| crystal | space group | case | method | remark | result |
|---|---|---|---|---|---|
| titanium containing dissolved vanadium at 700 kelvin | - | - | ML-DFT-r2SCAN | - | Gibbs free energy of grain boundary segregation -0.24 eV |
| Ba4La8Al12Pd15 | I4/m, No. 87 | - | ML-DFT-r2SCAN | - | shear elastic modulus 19.8 GPa |
| melt-quenched amorphous CoSiB (atomic ratio Co:Si:B = 79:11:10) | - | - | ML-DFT-r2SCAN | a learned potential made the glass; the modulus is about 15% above a fully relaxed glass's | E 168 GPa |
| Bi(OH)2F | P21/m, No. 11 | O-on-F antisite defect (O_F) | ML-DFT-HSE06 | further charges may be stable | (0/−) defect level above the top of the valence band 0.86 eV |
| Ca3La on amorphous HfSiO4 | - | - | ML-DFT-r2SCAN | a learned potential made the glass | unrelaxed work of separation 2.96 J/m2 |
| Li4MnV3(PO4)4 | Pm, No. 6 | - | ML-DFT-HSE06 | - | estimated VBM–CBM gap 3.66 eV |
| crystalline IrBeN2 on HfO2, with 4.5 O/nm² at the interface | - | - | ML-DFT-r2SCAN | a learned potential made the glass | unrelaxed work of separation 3.69 J/m2 |
| BaPd2F8 | C2/m, No. 12 | - | ML-DFT-HSE06 | - | high-frequency dielectric constant ε∞ 3.10 |
| amorphous SiO2/HfO2 interface modified by an oxide layer of 75 at.% Zr and 25 at.% Hg on a cation basis | - | - | ML-DFT-r2SCAN | a learned potential made the glass; this method failed a lab check; the HfO2 is largely crystalline | threshold voltage shift ΔVth -0.457 V |
| Bi7As9O24 | P1 | Ge on As's site, in the growth that favours it most | ML-r²SCAN with HSE06 band edges | further charges may be stable | E_form (EF at midgap) 1.11 eV |
| zinc orthostannate (Zn2SnO4) | Imma, No. 74 | interstitial H (H_i) | an ML model of the study of a defect (r²SCAN, against HSE06's band edges) | further charges may be stable | E_form (mid-gap Fermi level, growth conditions favoring the defect) 0.00 eV |
| Ba3Mo2O9 | P63/mmc, No. 194 | - | ML-r²SCAN+U | - | shear elastic modulus 32.5 GPa |
| Hf6Sn4PtCO24 | P-1, No. 2 | - | ML-r²SCAN+U and HSE06 | - | static dielectric constant ε0 15.8 |
| ordered CaHg0.5Mg0.5Se2 | I-42m, No. 121 | temperature: 300 | ML-DFT-r2SCAN | - | κL (avg., isotopically pure, 300 K, r2SCAN-BTE) 1.15 W/mK |
| Mg12NbNi4Ge3P2 | Pm, No. 6 | - | ML-DFT-r2SCAN | - | B0 76 GPa |
| glassy TiAlS (atomic ratio Ti:Al:S = 44:31:25) | - | - | ML-DFT-r2SCAN | a learned potential made the glass | ε(0) 16.4 |
| mercury(II) molybdate (HgMoO4) | Cmcm, No. 63 | (130) face | an ML model of the study of adsorption in HSE06 (starting from r²SCAN's structures) | - | adsorption energy E_ads of CO calculated with the HSE06 hybrid functional -0.27 eV |
| β-Ga2O3(100) contacted by VNi2 | - | - | ML-DFT-r2SCAN | - | γ_int 1.12 J/m2 |
| Cs2CuI3 | C2/c, No. 15 | - | ML-r²SCAN+rVV10 | - | hole effective mass 7.8 m₀ |
| Ho3AgSnSe7 | P63, No. 173 | evaluated at temperature T = 300 K | ML-r²SCAN+rVV10 | - | lattice contribution to thermal conductivity in the isotopically pure limit 0.68 W/mK |
| platinum monogermanide (PtGe) | Pnma, No. 62 | Ge interstitial migration, path: the easiest | ML-r²SCAN on a learned potential's paths | - | diffusion energy barrier 0.45 eV |
| Ge27CuSi8Te36 | Pm, No. 6 | - | ML-r²SCAN+rVV10 | - | formation energy from the elements -0.01 eV atom⁻¹ |
| cubic ScAl3(110)/fcc Cu(111) interface | - | - | ML-r²SCAN+rVV10 | this method failed a lab check | W_sep 2.92 J/m2 |
| NaCl-type TmN(100)/cubic Ge(111) heterojunction, lattice match 2 | - | - | ML-r²SCAN+rVV10 with HSE06 band edges | 4f levels left out | valence-band offset (TmN minus Ge) -0.80 eV |
| Zr | P63/mmc | dilute Ta solute | ML-DFT-r2SCAN | - | impurity solution energy relative to its pure element 0.73 eV |
| LaAg3S3 | R-3, No. 148 | - | ML-DFT-r2SCAN | - | estimated VBM–CBM gap 1.67 eV |
| Ba2NiHfO6 | P-3m1, No. 164 | O vacancy diffusion, ion charge: -2, path: the easiest | ML-r²SCAN+U on a learned potential's paths | - | diffusion energy barrier 1.16 eV |
| NiGd3Y4N8 | I4/mmm, No. 139 | neutral N vacancy (V_N), N-rich limit | ML-DFT-r2SCAN | - | defect formation energy 0.30 eV |
| Mn8Cu3NiO12 | Cc, No. 9 | - | ML-DFT-r2SCAN | - | estimated VBM–CBM gap 0.36 eV |
| tin (Sn) | I41/amd, No. 141 | dilute-limit Al incorporation | ML-DFT-r2SCAN | - | impurity solution energy relative to its pure element 0.38 eV |
| MgHfS3(11-20) | R-3, No. 148 | from the bulk band edges | ML-DFT-r2SCAN | - | ionization potential (IP) 6.76 eV |
| cubic SiC2N4(100)/trigonal HfS2(0001) heterojunction | - | - | ML-r²SCAN+rVV10 with HSE06 band edges | - | valence-band offset (SiC2N4 minus HfS2) -1.01 eV |